Machine-learning estimates, not calculations

{"formula": "zircon-type ZrSiO4", "case": "complex formed by an interstitial K atom and Ba at the Si position (K_{i}–Ba_{Si})", "xc": "ML-estimated HSE06", "remark": "shallow levels aren't counted", "(0/-) thermodynamic transition level below the conduction band edge [eV]": 4.22}
{"formula": "InGaZnO4", "sg": "P2/m", "case": "complex formed by Sn at the Zn position and Hf at the In position (Sn_{Zn}–Hf_{In}), an ordered alloy", "xc": "ML-predicted HSE06", "E_bind (positive if bound) for Hf_{In}⁺ + Sn_{Zn}⁺ + e⁻ -> (Hf_{In}-Sn_{Zn})⁺ [eV]": -0.18}
{"formula": "cassiterite (SnO2)", "case": "complex formed by an interstitial Mn atom and Zn at the Sn position (Mn_{i}–Zn_{Sn})", "xc": "estimated HSE06", "E_bind (positive if bound) for neutral defects [eV]": 5.39}
{"formula": "diamond cubic Si", "sg": "Fd-3m", "case": "complex formed by a substitutional Se dopant and a substitutional Ag dopant (Se_{Si}–Ag_{Si})", "xc": "ML-estimated HSE06", "remark": "shallow levels aren't counted", "(2+/+) thermodynamic transition level above the valence band edge [eV]": 0.02}
{"formula": "SiC", "sg": "F-43m", "case": "Sn migration by the vacancy mechanism, 3C, on C's site, paired with a vacancy of C, charge -2", "xc": "ML-predicted r2SCAN", "migration barrier [eV]": 5.32}
{"formula": "ferroelectric orthorhombic HfO2", "case": "complex formed by an interstitial K atom and an interstitial Be atom (K_{i}–Be_{i})", "xc": "estimated HSE06", "E_bind (positive if bound) for Be_{i}⁰ + K_{i}⁺ -> (Be_{i}-K_{i})⁺ [eV]": 0.28}
{"formula": "monoclinic ZrO2", "case": "complex formed by an interstitial N atom and Si at the Zr position (N_{i}–Si_{Zr})", "xc": "estimated HSE06", "E_bind (positive if bound) for Si_{Zr}⁻ + N_{i}²⁻ -> (Si_{Zr}-N_{i})³⁻ [eV]": 0.64}
{"formula": "zinc-blende BAs", "case": "complex formed by Te at the As position and Ge at the B position (Te_{As}–Ge_{B})", "xc": "estimated HSE06", "E_bind (positive if bound) for Ge_{B}⁺ + Te_{As}⁺ -> (Ge_{B}-Te_{As})²⁺ [eV]": -0.81}